Estimates, from a fitted model

# ML-estimated bulk modulus [GPa]; ML-estimated fusion temperature [K]; ML-estimated average atomic volume [Å³]; ML-estimated enthalpy of formation from the elements [eV atom⁻¹]; ML-estimated highest zone-center phonon frequency [cm⁻¹]
Al<sub>0.8</sub>Co<sub>6.32</sub>W<sub>0.22</sub>Cr<sub>0.66</sub>, 190 1466 11.4 -0.06 318
BiNb<sub>3</sub>O<sub>9</sub>, 110 1547 12.9 -2.52 917
Mn<sub>0.57</sub>Zn<sub>0.43</sub>SiN<sub>2</sub>, 200 1850 10.7 -1.02 950
Mo<sub>0.25</sub>Nb<sub>0.75</sub>C<sub>0.98</sub>, 300 3271 11.0 -0.57 636
ErMnO<sub>4</sub>, 140 1778 12.2 -2.63 793
K2SBr6, 16 768 31 -0.91 315
AlF<sub>14</sub>Gd<sub>2</sub>Na<sub>5</sub>, 56 1099 13.1 -3.71 576
B<sub>0.84</sub>C<sub>0.16</sub>N<sub>0.67</sub>, 320 1989 6.8 -1.13 1263
YFe4As12 (Im-3), 120 1361 16.7 -0.37 325
Ba3Nb6Hg9MoO30, 90 1289 14.6 -2.04 912
FeRu<sub>2</sub>C, 260 1635 11.1 0.04 534
In4SiC4, 100 1142 16.2 0.40 875
LaBi12Rh4, 74 960 26 -0.28 167
SmGaO3 (Pnma), 180 2017 11.3 -3.09 682
BaGeOS2, 34 1299 24 -1.79 779
Tl<sub>0.44</sub>Ni<sub>4.56</sub>Ba<sub>2</sub>Ca<sub>3</sub>O<sub>11</sub>, 110 1697 13.0 -2.12 651